Machine-learning estimates, not calculations

ML-estimated hybrid DFT (HSE06) predicts that the complex formed by an indium-on-gallium substitution and a nickel-on-gallium substitution in hexagonal gallium nitride (remark: shallow levels aren't counted) has a transition level above valence band (+1/0) of 0.16 eV.
ML-predicted hybrid DFT (HSE06) gives the complex formed by a lutetium-on-hafnium substitution and interstitial nickel in hafnium oxide (space group Pca21, No. 29) a binding energy (positive if they attract) (Lu_Hf(-1) + Ni_i(+1) → Lu_Hf–Ni_i(0)) of 0.36 eV.
ML-estimated hybrid DFT (HSE06) predicts that the complex formed by a calcium-on-strontium substitution and a nitrogen-on-oxygen substitution in tetragonal strontium titanate has a binding energy (positive if they attract) (Fermi level at mid-gap) of -0.18 eV.
ML-hybrid DFT (HSE06) gives the complex formed by a manganese-on-aluminum substitution and an yttrium-on-aluminum substitution in wurtzite aluminum nitride (space group P63mc, No. 186) (remark: shallow levels aren't counted) a transition level above valence band (0/-1) of 2.44 eV.
ML-estimated DFT (r2SCAN) predicts that interstitial tantalum (Ta_i) diffusion in bixbyite scandium oxide (space group Ia-3, No. 206) (charge state +5) has a migration barrier of 2.33 eV.
ML-hybrid DFT (HSE06) gives As on Si's site next to S on Si's site in 4H-SiC (space group P63mc) a binding energy (positive if they attract) (As_Si(+1) + S_Si(+2) → As_Si–S_Si(+3)) of -0.97 eV.
ML-hybrid DFT (HSE06) gives the complex formed by a silver-on-cadmium substitution and an oxygen-on-tellurium substitution in zinc-blende cadmium telluride (remark: shallow levels aren't counted) a transition level above valence band (0/-1) of 0.15 eV.
ML-predicted hybrid DFT (HSE06) gives the complex formed by a strontium-on-hafnium substitution and a tellurium-on-oxygen substitution in HZO (space group Pc, No. 7) (an ordered alloy) a binding energy (positive if they attract) (Sr_Hf(-2) + Te_O(0) → Sr_Hf–Te_O(-2)) of 0.49 eV.
estimated hybrid DFT (HSE06) predicts that the complex formed by a potassium-on-aluminum substitution and interstitial cobalt in theta-alumina (remark: shallow levels aren't counted) has a transition level below conduction band (-1/-2) of 0.03 eV.
ML-predicted hybrid DFT (HSE06) gives the complex formed by a beryllium-on-indium substitution and a silicon-on-indium substitution in CuAu-I ordered InGaAs2 (space group P-4m2, No. 115) (an ordered alloy) a binding energy (positive if they attract) (Be_In(-1) + Si_In(+1) → Be_In–Si_In(0)) of 0.17 eV.
ML-predicted hybrid DFT (HSE06) gives S on Si's site next to interstitial Be in zinc-blende SiGe (space group F-43m) (an ordered alloy) (remark: shallow levels aren't counted) a transition level above valence band (+2/+1) of 0.37 eV.
ML-estimated hybrid DFT (HSE06) predicts that the complex formed by a calcium-on-indium substitution and a calcium-on-indium substitution in c-indium oxide has a binding energy (positive if they attract) (Ca_In(-1) + Ca_In(-1) → Ca_In–Ca_In(-2)) of -0.46 eV.
ML-estimated hybrid DFT (HSE06) predicts that vacancy-mediated vanadium diffusion on the silicon sublattice in diamond-cubic silicon (space group Fd-3m, No. 227) (charge state +1) has a migration barrier of 1.71 eV.
estimated hybrid DFT (HSE06) predicts that the complex formed by a lanthanum-on-tin substitution and a tungsten-on-tin substitution in rutile tin dioxide (space group P42/mnm, No. 136) has a binding energy (positive if they attract) (La_Sn(0) + W_Sn(+2) → La_Sn–W_Sn(+2)) of 0.62 eV.
ML-predicted hybrid DFT (HSE06) predicts that the complex formed by silver at a substitutional site and germanium at a substitutional site in carbon (space group Fd-3m, No. 227) has a binding energy (positive if they attract) (between neutral defects) of 1.26 eV.
ML-DFT (r2SCAN) gives interstitial silicon (Si_i) diffusion in zinc-blende aluminum arsenide (space group F-43m, No. 216) (charge state +1) a migration barrier of 1.08 eV.
estimated hybrid DFT (HSE06) gives Si on La's site next to Zn on La's site in hexagonal La2O3 (space group P-3m1) a binding energy (positive if they attract) (Si_La(-1) + Zn_La(-3) → Si_La–Zn_La(-4)) of 0.43 eV.
ML-estimated hybrid DFT (HSE06) gives the complex formed by a copper-on-tin substitution and a nitrogen-on-oxygen substitution in α-tin monoxide (space group P4/nmm, No. 129) (remark: shallow levels aren't counted) a transition level above valence band (0/-1) of 0.5 eV.
ML-predicted hybrid DFT (HSE06) predicts that O on Zn's site next to Sn on Ga's site in InGaZnO4 (space group P2/m) (an ordered alloy) has a binding energy (positive if they attract) (Fermi level at the valence band's top) of -0.51 eV.
surrogate hybrid DFT (HSE06) predicts that B on Si's site next to interstitial Cr in beta-Si3N4 (space group P63/m) has a binding energy (positive if they attract) (B_Si(-1) + Cr_i(-1) → B_Si–Cr_i(-2)) of -0.03 eV.
surrogate hybrid DFT (HSE06) gives the complex formed by a calcium vacancy and interstitial potassium in fluorite calcium fluoride (remark: shallow levels aren't counted) a transition level above valence band (+1/0) of 1.35 eV.
estimated hybrid DFT (HSE06) gives the complex formed by a nitrogen-on-arsenic substitution and interstitial vanadium in zinc-blende gallium arsenide (space group F-43m, No. 216) (remark: shallow levels aren't counted) a transition level above valence band (+2/+1) of 0.3 eV.
ML-predicted hybrid DFT (HSE06) gives the complex formed by a lutetium-on-zinc substitution and interstitial chlorine in sphalerite zinc selenide a binding energy (positive if they attract) (Lu_Zn(+1) + Cl_i(-1) → Lu_Zn–Cl_i(0)) of 0.68 eV.
ML-hybrid DFT (HSE06) gives the complex formed by an arsenic-on-magnesium substitution and a fluorine-on-oxygen substitution in magnesium oxide (space group Fm-3m, No. 225) (remark: shallow levels aren't counted) a transition level above valence band (+2/0) of 4.25 eV.